Calculated results with some random noise added

Calculations on a defect pair of Sc on the Hf site and F on the O site (Sc_Hf–F_O) in monoclinic hafnium oxide (P2_1/c, no. 14) with approximate hybrid DFT (HSE06) yield a pairing energy for (F_O-Sc_Hf)^+ from F_O^+ + Sc_Hf^0 (positive = bound) of 0.43 eV.
With approximate hybrid DFT (HSE06), we obtain for a defect pair of a vacancy on the C sublattice and Sc on the Si site (V_C–Sc_Si) in 4H-silicon carbide a pairing energy for neutral pair from neutral constituents (positive = bound) of 4.09 eV.
Calculations on a defect pair of Zn on the Ga site and Be on the Ga site (Zn_Ga–Be_Ga) in beta-gallium oxide with approximate hybrid DFT (HSE06) yield a pairing energy for n-type limit, EF = Ec (positive = bound) of -0.53 eV.
Calculations on a defect pair of Ge on the Al site and C on the O site (Ge_Al–C_O) in alpha-alumina with approximate hybrid DFT (HSE06) yield a pairing energy for (C_O-Ge_Al)^+ from C_O^0 + Ge_Al^+ (positive = bound) of 0.72 eV.
Calculations on a defect pair of the F interstitial and C on the O site (F_i–C_O) in low quartz (silica) with approximate hybrid DFT (HSE06) (remark: C_O–F_i(+3) can rearrange into a lower defect; C_O–F_i(+3) may not be converged; C_O–F_i can rearrange into a lower defect; the host may rearrange around C_O–F_i(+3)) yield a trap level Et − Ev (+/3+) of 1.08 eV.
With approximate hybrid DFT (HSE06), we obtain for a defect pair of a vacancy on the O sublattice and W on the Hf site (V_O–W_Hf) in monoclinic ordered Hf0.5Zr0.5O2 (Pc, no. 7) (ordered alloy) a trap level Et − Ev (2+/3+) of 3.48 eV.
With approximate hybrid DFT (HSE06), we obtain for a defect pair of Zn on the Ga site and Cd on the Ga site (Zn_Ga–Cd_Ga) in gallium nitride (GaN) a trap level Et − Ev (-/0) of 0.14 eV.
Calculations on a defect pair of a C substitutional and a C substitutional (C_Si–C_Si) in silicon (Si) with approximate hybrid DFT (HSE06) yield a pairing energy for EF = Ev + Eg/2 (positive = bound) of -1.49 eV.
Calculations on a defect pair of a native O interstitial and Ge on the La site (O_i–Ge_La) in hexagonal lanthanum oxide (P-3m1, no. 164) with approximate hybrid DFT (HSE06) yield a trap level Et − Ev (-/+) of 0.94 eV.
With approximate hybrid DFT (HSE06), we obtain for Al on Zr's site next to Ge on Zr's site in monoclinic ZrO2 (P21/c) (remark: the host may rearrange around Al_Zr–Ge_Zr(+1)) a trap level Et − Ev (0/+) of 0.25 eV.
With approximate hybrid DFT (HSE06), we obtain for a defect pair of Si on the Ga site and Cu on the Ga site (Si_Ga–Cu_Ga) in gallium arsenide (GaAs) a pairing energy for neutral pair from neutral constituents (positive = bound) of 1.38 eV.
With approximate hybrid DFT (HSE06), we obtain for a defect pair of O on the S site and O on the S site (O_S–O_S) in 2H-molybdenum disulfide (P6_3/mmc, no. 194) a pairing energy for neutral pair from neutral constituents (positive = bound) of 0.31 eV.
Calculations on Ti-vacancy-assisted migration of Ti-site Zn in C54 titanium disilicide with approximate DFT (r2SCAN) yield a migration barrier Em in the [1 0 -1] direction of 3.57 eV.
Calculations on a defect pair of a Sn substitutional and an As substitutional (Sn_C–As_C) in diamond (carbon) with approximate hybrid DFT (HSE06) (remark: As_C–Sn_C(0) may not be converged) yield a pairing energy for neutral pair from neutral constituents (positive = bound) of -2.28 eV.
With approximate DFT (r2SCAN), we obtain for Hf interstitial migration in hexagonal boron nitride (q = +2, unpaired electrons: 2) a barrier to migration along the (0 0 1) plane of 0.46 eV.